Q: What does ML-r²SCAN+rVV10 give for CsO₂Cl₂ (space group C2/m, monoclinic)?
A: The average electron effective mass is 12.9 m_0.